{"formula": "monoclinic barium lanthanum tin sulfide Ba2LaSnS4", "sg": "P2/m, #10", "xc": "ML-r²SCAN+rVV10", "states at the Fermi level [per eV per atom]": 0.29}